Sr2ZnTaO6 (C2/m)
functional: ML-r²SCAN
reflectance (450 nm): 6 %

RhTe (rhodium monotelluride) (P213)
functional: ML-r²SCAN
reflectance (450 nm): 49 %

W5CrIr6 (P4/nmm)
functional: ML-r²SCAN
reflectance (450 nm): 58 %

ScZr3 (Imm2)
functional: ML-r²SCAN
reflectance (450 nm): 61 %